Predictions of a model fitted to DFT for known or invented materials (not simulated directly)

Task: estimate the ML-r2SCAN result for triclinic CuNi15O16 (P-1).
Answer: electron effective mass 6.7 m₀

Task: estimate the ML-r2SCAN+rVV10 result for a (110) slab of monoclinic GaK3As2 (C2/c) (from the bulk band edges).
Answer: ionization energy 2.56 eV

Task: estimate the ML-r2SCAN result for cubic TaK3S4 (P-43m).
Answer: mean κ_lat at room temperature with no phonon–isotope scattering (r2SCAN phonon BTE) 0.46 W/mK

Q: What does ML-r2SCAN+rVV10 give for a film of MoP(10-11) on TiSi2(001) [Fddd] (remark: this method failed a lab check)?
A: The interfacial work of separation is 4.01 J m⁻².

Q: What does ML-r2SCAN+rVV10 give for bilayer FeNbSe4 (remark: this method failed a lab check)?
A: The work of adhesion is 0.355 J m⁻².

Q: What does ML-r2SCAN+rVV10 with HSE06 band edges give for a LaS(100) contact to trigonal GeO2(10-10) (remark: this method failed a lab check)?
A: The electron barrier height is 0.79 eV.

Task: estimate the ML-r2SCAN+rVV10 result for a film of cubic TaN(100) on ScAl3(100) (remark: this method failed a lab check).
Answer: interfacial work of separation 2.21 J m⁻²

Q: What does an ML model of a dielectric-dependent hybrid with spin–orbit coupling give for an AgNbO3/K0.5Na0.5NbO3 heterostructure on a (001) Ba0.5Ca0.5Hf0.75Ge0.25O3 substrate (remark: this method failed a lab check)?
A: The conduction band discontinuity ΔE_c (positive if higher in K0.5Na0.5NbO3) is 0.12 eV.

Task: estimate the ML-r2SCAN+rVV10 with HSE06 band edges result for Pnma SrHfO3(001) on I-42d CuGaSe2(101).
Answer: valence band discontinuity ΔE_v (positive if higher in SrHfO3) -2.81 eV

Task: estimate the ML-r2SCAN+rVV10 with HSE06 band edges result for the LiZnN(110)/DyNiSb(100) interface (remark: 4f levels left out).
Answer: valence band discontinuity ΔE_v (positive if higher in LiZnN) -1.17 eV

Q: What does ML-r2SCAN on a learned potential's paths give for palladium interstitial migration in monoclinic Pb2PdSO2 (P2_1) (path: the easiest)?
A: The diffusion barrier is 0.49 eV.

Q: What does ML-HSE06 give for amorphous As55S45 (remark: a learned potential made the glass)?
A: The estimated E_gap (excl. tail states) is 2.33 eV.

Q: What does ML-HSE06, on the structure from r2SCAN+rVV10 give for rhombohedral CaTe (R3m)?
A: The electronic contribution to the relative permittivity at the HSE06 level is 5.71.

Task: estimate the ML-r2SCAN+rVV10 result for monoclinic ordered SrSe0.75S0.25 (P2/c).
Answer: G 31.9 GPa

Task: estimate the ML-RPBE result for a (11-21) slab of hexagonal InAgGd (P-62m).
Answer: ΔE_CH3* (RPBE) 0.46 eV

Q: What does ML-PBEsol give for a (111) slab of orthorhombic AlSr (Cmcm)?
A: The work function Φ is 3.07 eV.